Machine-learning estimates, not calculations

rock salt-structured ZrC(110) with a Ga(010) overlayer
functional: ML-r2SCAN+rVV10
remark: this method has passed no lab check, and failed one on pairs that react
reversible work per unit area to separate the interface into two free surfaces: 3.39 J m-2

film of rhombohedral BaSiF₆(101̄0) on tetragonal ZrO₂(001)
functional: ML-r2SCAN+rVV10
work per unit area to separate the interface into two free surfaces: 0.47 J m-2